Estimates for ideal, clean interfaces

Within estimated r²SCAN+rVV10, P-6m2 MoC(10-10) on a Cmcm YSi(111) substrate is found to have an interfacial work of separation of 3.27 J/m². Pnma NiSi(111) on a Fm-3m Rh(110) substrate was studied in estimated r²SCAN+rVV10, where its interfacial work of separation equals 5.33 J/m². R-3c Ni3C(01-12) on a Fd-3m LuRh2(111) substrate was studied in estimated r²SCAN+rVV10, where its interfacial work of separation equals 4.41 J/m². P6/mmm YSi2(10-10) on a Fm-3m Rb2SnCl6(110) substrate was studied in estimated r²SCAN+rVV10 (remark: this method failed a lab check: work of separation), where its interfacial work of separation equals 0.28 J/m². Pm-3m Cu3Au(100) on a Pm-3m LaPb3(100) substrate was studied in estimated r²SCAN+rVV10, where its interfacial work of separation equals 2.12 J/m². I4/m Nb4N5(001) on a Fm-3m Rb2TeCl6(100) substrate was studied in estimated r²SCAN+rVV10 (remark: this method failed a lab check: work of separation), where its interfacial work of separation equals 0.51 J/m². P63/mcm Sc5Si3(10-10) on a Pm-3m NdCd(100) substrate was studied in estimated r²SCAN+rVV10, where its interfacial work of separation equals 2.35 J/m². Cmce Ga(100) on a Pnma Pt3Ge2(100) substrate was studied in estimated r²SCAN+rVV10, where its interfacial work of separation equals 2.76 J/m². P4/mmm PdHg(101) on an Im-3m Mo(100) substrate was studied in estimated r²SCAN+rVV10, where its interfacial work of separation equals 3.23 J/m². Within estimated r²SCAN+rVV10, Pnma PtGe(001) on a P6/mmm YSi2(10-11) substrate is found to have an interfacial work of separation of 1.85 J/m². F-43m NbFeSb(110) on P-3m1 Ge2Sb2Te5(0001) was studied in estimated r²SCAN+rVV10, where its interfacial work of separation equals 1.18 J/m². Within estimated r²SCAN+rVV10, Fm-3m NaBr(110) on a P-4m2 AlInP2(112) [zincblende (110)] substrate is found to have an interfacial work of separation of 0.74 J/m². I4/mcm Mo5Ge3(110) on a Fm-3m NbC(100) substrate was studied in estimated r²SCAN+rVV10, where its interfacial work of separation equals 2.58 J/m². Fm-3m Pd(111) on a Pnna BiNbO4(010) substrate was studied in estimated r²SCAN+rVV10 (remark: this method failed a lab check: work of separation), where its interfacial work of separation equals 0.96 J/m². Pm-3m FeNi3(110) on P63/mmc Ru(10-10) was studied in estimated r²SCAN+rVV10, where its interfacial work of separation equals 4.39 J/m². Pnma Nb2C(011) on a Cmcm YGe3(001) substrate was studied in estimated r²SCAN+rVV10, where its interfacial work of separation equals 2.62 J/m².